Estimated by a model fitted to DFT

[ML-estimated r2SCAN] ZrO2 (P21/c), B migration by the interstitial mechanism, monoclinic, charge +1: migration barrier = 1.23 eV
[ML-predicted HSE06] monoclinic HfO2, Sr in place of one Hf atom paired with interstitial Fe: binding energy (positive if they attract) (Sr_Hf(-1) + Fe_i(+3) → Sr_Hf–Fe_i(+2)) = 2.06 eV